Surrogate-model predictions:

1. Cr2AlC(0001) [P6_3/mmc]/AlN(10-10) [P6_3mc] interface: ML-r2SCAN+rVV10 with HSE06 band edges (remark: this method failed a lab check) electron barrier height 2.77 eV
2. P-3m1 HfTe2(0001) on P-3m1 MgBr2(0001): ML-r2SCAN+rVV10 with HSE06 band edges (remark: this method failed a lab check) electron barrier height 2.42 eV
3. CoSn2(110) [I4/mcm]/MgAl2O4(100) [Fd-3m] interface: ML-r2SCAN+rVV10 with HSE06 band edges (remark: this method failed a lab check) electron barrier height 3.05 eV
4. MgAg(100) [Pm-3m]/MgB4(100) [Pnma] interface: ML-r2SCAN+rVV10 with HSE06 band edges (remark: this method failed a lab check) electron barrier height 1.01 eV
5. Pm-3m ScRh3(111) on I41/amd TbPO4(100): ML-r2SCAN+rVV10 with HSE06 band edges (remark: this method failed a lab check; 4f levels left out) electron barrier height 3.32 eV
6. Tb(0001) [P6_3/mmc]/PbS(111) [Fm-3m] interface: ML-r2SCAN+rVV10 with HSE06 band edges (remark: this method failed a lab check; 4f levels left out) electron barrier height -0.28 eV
7. CoSi2(110) [Fm-3m]/CuBSe2(101) [I-42d] interface: ML-r2SCAN+rVV10 with HSE06 band edges (remark: this method failed a lab check) electron barrier height 1.72 eV
8. CoSn2(110) [I4/mcm]/BaTe(100) [Fm-3m] interface: ML-r2SCAN+rVV10 with HSE06 band edges (remark: this method failed a lab check) electron barrier height 0.87 eV
9. Y3Ge4(001) [Cmcm]/ScN(100) [Fm-3m] interface: ML-r2SCAN+rVV10 with HSE06 band edges (remark: this method failed a lab check) electron barrier height -0.11 eV
10. AuSn4(110) [Ccce]/InGaP2(112) [P-4m2] [zincblende (110)] interface: ML-r2SCAN+rVV10 with HSE06 band edges (remark: this method failed a lab check) electron barrier height 1.05 eV
11. Yb(111) [Fm-3m]/NaH(100) [Fm-3m] interface: ML-r2SCAN+rVV10 with HSE06 band edges (remark: this method failed a lab check) electron barrier height 0.90 eV
12. TiSe2(0001) [P-3m1]/InGaAs2(112) [P-4m2] [zincblende (110)] interface: ML-r2SCAN+rVV10 with HSE06 band edges (remark: this method failed a lab check) electron barrier height 0.55 eV
13. Fd-3m LaRu2(110) on R3c ZnSnO3(11-20): ML-r2SCAN+rVV10 with HSE06 band edges (remark: this method failed a lab check) electron barrier height -0.25 eV
14. TaN(10-10) [P-62m]/MgSe2(100) [Pa-3] interface: ML-r2SCAN+rVV10 with HSE06 band edges (remark: this method failed a lab check) electron barrier height 1.44 eV
15. Na(100) [Im-3m]/As2Te3(201) [C2/m] interface: ML-r2SCAN+rVV10 with HSE06 band edges (remark: this method failed a lab check) electron barrier height -0.03 eV
16. P41212 Ti5Si4(001) on Pmn21 Cu2ZnSiS4(010): ML-r2SCAN+rVV10 with HSE06 band edges (remark: this method failed a lab check) electron barrier height 1.41 eV